Machine-learning estimates for real and hypothetical materials.

Mg<sub>3</sub>InCuPtAu<sub>4</sub> [Pmmm] by ML-r2SCAN -> ε″ (interband, 1 eV) 29.9